Predictions of a model fitted to DFT for possibly hypothetical materials (not simulated directly):

When a-HfSiO4 with a Pb3Ag metal gate is calculated with ML-r2SCAN (remark: a learned potential made the glass), the unrelaxed interfacial separation energy per unit area is 0.15 J m⁻².
When a-ZrO2 with a W3Tl metal gate is calculated with ML-r2SCAN (remark: a learned potential made the glass), the unrelaxed interfacial separation energy per unit area is 0.87 J m⁻².
We ran ML-r2SCAN on largely disordered Ta3Ti on amorphous ZrO2 (remark: a learned potential made the glass) and found that its unrelaxed interfacial separation energy per unit area is 4.16 J m⁻².
When RuTi on amorphous Al2O3 with 7 O/nm² between them is calculated with ML-r2SCAN (remark: a learned potential made the glass), the unrelaxed interfacial separation energy per unit area is 2.83 J m⁻².
We ran ML-r2SCAN on a-SiO2 with a largely disordered LaNi metal gate (remark: a learned potential made the glass) and found that its unrelaxed interfacial separation energy per unit area is 2.79 J m⁻².
We ran ML-r2SCAN on crystalline Mo3TiN4 on amorphous ZrO2 (remark: a learned potential made the glass) and found that its unrelaxed interfacial separation energy per unit area is 2.19 J m⁻².
We ran ML-r2SCAN on a-HfO2 with a W3Bi metal gate, with 2 O/nm² at the interface (remark: a learned potential made the glass) and found that its unrelaxed interfacial separation energy per unit area is 1.32 J m⁻².
When TcC on amorphous Al2O3 with 4.5 O/nm² between them is calculated with ML-r2SCAN (remark: a learned potential made the glass), the unrelaxed interfacial separation energy per unit area is 2.18 J m⁻².
When a-Al2O3 with a crystalline Tc metal gate, with 7 O/nm² at the interface is calculated with ML-r2SCAN (remark: a learned potential made the glass), the unrelaxed interfacial separation energy per unit area is 1.62 J m⁻².
We ran ML-r2SCAN on a-HfO2 with an AlOs metal gate (remark: a learned potential made the glass) and found that its unrelaxed interfacial separation energy per unit area is 2.61 J m⁻².
When a-ZrO2 with an AlAu metal gate is calculated with ML-r2SCAN (remark: a learned potential made the glass), the unrelaxed interfacial separation energy per unit area is 2.04 J m⁻².
When a-ZrO2 with a Hf3Si metal gate is calculated with ML-r2SCAN (remark: a learned potential made the glass), the unrelaxed interfacial separation energy per unit area is 3.91 J m⁻².
We ran ML-r2SCAN on largely disordered La3Ru on amorphous HfO2 (remark: a learned potential made the glass) and found that its unrelaxed interfacial separation energy per unit area is 3.50 J m⁻².
We ran ML-r2SCAN on CaNb on amorphous HfO2 (remark: a learned potential made the glass) and found that its unrelaxed interfacial separation energy per unit area is 2.85 J m⁻².
When crystalline Os3Ru on amorphous HfO2 is calculated with ML-r2SCAN (remark: a learned potential made the glass), the unrelaxed interfacial separation energy per unit area is 1.64 J m⁻².
When crystalline AlHf on amorphous HfO2 is calculated with ML-r2SCAN (remark: a learned potential made the glass), the unrelaxed interfacial separation energy per unit area is 3.20 J m⁻².
When a-ZrO2 with a crystalline Zr3Mg metal gate is calculated with ML-r2SCAN (remark: a learned potential made the glass), the unrelaxed interfacial separation energy per unit area is 3.91 J m⁻².
When a-HfO2 with an Al3Sr metal gate is calculated with ML-r2SCAN (remark: a learned potential made the glass), the unrelaxed interfacial separation energy per unit area is 1.93 J m⁻².
We ran ML-r2SCAN on a-SiO2 with a crystalline AlRu metal gate (remark: a learned potential made the glass) and found that its unrelaxed interfacial separation energy per unit area is 1.12 J m⁻².
When a-HfSiO4 with a Sb3Be metal gate is calculated with ML-r2SCAN (remark: a learned potential made the glass), the unrelaxed interfacial separation energy per unit area is 0.81 J m⁻².
We ran ML-r2SCAN on a-Al2O3 with a crystalline Ni3W metal gate, with 2 O/nm² at the interface (remark: a learned potential made the glass) and found that its unrelaxed interfacial separation energy per unit area is 2.17 J m⁻².
When largely disordered AlBe on amorphous ZrO2 with 7 O/nm² between them is calculated with ML-r2SCAN (remark: a learned potential made the glass), the unrelaxed interfacial separation energy per unit area is 3.76 J m⁻².
We ran ML-r2SCAN on a-SiO2 with a Co3Re metal gate (remark: a learned potential made the glass) and found that its unrelaxed interfacial separation energy per unit area is 1.02 J m⁻².
When a-HfO2 with an Os3Y metal gate is calculated with ML-r2SCAN (remark: a learned potential made the glass), the unrelaxed interfacial separation energy per unit area is 3.14 J m⁻².
We ran ML-r2SCAN on HfSi on amorphous Al2O3 with 4.5 O/nm² between them (remark: a learned potential made the glass) and found that its unrelaxed interfacial separation energy per unit area is 2.69 J m⁻².
We ran ML-r2SCAN on a-HfSiO4 with a Sn metal gate (remark: a learned potential made the glass) and found that its unrelaxed interfacial separation energy per unit area is 0.26 J m⁻².
When a-HfO2 with a crystalline W3YC4 metal gate is calculated with ML-r2SCAN (remark: a learned potential made the glass), the unrelaxed interfacial separation energy per unit area is 2.24 J m⁻².
We ran ML-r2SCAN on a-HfO2 with a Ta3Sb metal gate, with 4.5 O/nm² at the interface (remark: a learned potential made the glass) and found that its unrelaxed interfacial separation energy per unit area is 2.61 J m⁻².
We ran ML-r2SCAN on a-HfO2 with a crystalline Mo3VN4 metal gate, with 4.5 O/nm² at the interface (remark: a learned potential made the glass) and found that its unrelaxed interfacial separation energy per unit area is 3.60 J m⁻².
We ran ML-r2SCAN on crystalline HfTcN2 on amorphous ZrO2 (remark: a learned potential made the glass) and found that its unrelaxed interfacial separation energy per unit area is 2.77 J m⁻².
We ran ML-r2SCAN on a-HfO2 with a Pd3Au metal gate (remark: a learned potential made the glass) and found that its unrelaxed interfacial separation energy per unit area is 1.14 J m⁻².
We ran ML-r2SCAN on a-ZrO2 with a crystalline Zr3WC4 metal gate (remark: a learned potential made the glass) and found that its unrelaxed interfacial separation energy per unit area is 2.01 J m⁻².